Approximate values from a learned model (not simulated directly).

Within ML-PBEsol, Dy2Pt2Cd (P4/mbm) is found to have an electrical resistivity at 300 K of 31.6 μΩ cm.

Within ML-PBEsol + SOC, YFeNi₂Ge₂ (#160) is found to have an electrical resistivity at 300 K of 55 μΩ cm.

Within ML-r2SCAN, La2YB2O4 (Pmmm) is found to have an electrical resistivity at 300 K of 47 μΩ cm.

ZrSb₂ (#139) was studied in ML-PBEsol + SOC, where its electrical resistivity at 300 K equals 27.0 μΩ cm.

YIn3 (I4/mmm) was studied in ML-r2SCAN, where its electrical resistivity at 300 K equals 14.2 μΩ cm.

Ca₂Pd₆C (#225) was studied in ML-r2SCAN, where its electrical resistivity at 300 K equals 22.8 μΩ cm.

Hf₂Te (#129) was studied in ML-r2SCAN, where its electrical resistivity at 300 K equals 71 μΩ cm.

U₆Ga₂TeC₂N (#216) was studied in ML-r2SCAN, where its electrical resistivity at 300 K equals 169 μΩ cm.

Ni2PtAl (I-4m2) was studied in ML-r2SCAN, where its electrical resistivity at 300 K equals 8.9 μΩ cm.

Mn3Cu4Ge2 (P-62m) was studied in ML-r2SCAN, where its electrical resistivity at 300 K equals 30.8 μΩ cm.

HfTi₂AuC (#123) was studied in ML-PBEsol, where its electrical resistivity at 300 K equals 33.2 μΩ cm.

Ba₈RhAu₃ (#21) was studied in ML-PBEsol + SOC, where its electrical resistivity at 300 K equals 66 μΩ cm.

Li2PtAs (F-43m) was studied in ML-r2SCAN, where its electrical resistivity at 300 K equals 45.3 μΩ cm.

Ta₃In₅ (#139) was studied in ML-PBEsol, where its electrical resistivity at 300 K equals 36.6 μΩ cm.

Within ML-r2SCAN, Y₃Th₂Sc (#148) is found to have an electrical resistivity at 300 K of 99 μΩ cm.

Pt₂Ru₃ (#12) was studied in ML-r2SCAN, where its electrical resistivity at 300 K equals 17.2 μΩ cm.